Neural-network predictions for materials that may not exist (not simulated directly)

compound  symmetry  theory  static ε_r
Cs2AgTaSe4 (cesium silver tantalum selenide)  Fddd, orthorhombic  ML-r2SCAN and r2SCAN+rVV10  6.6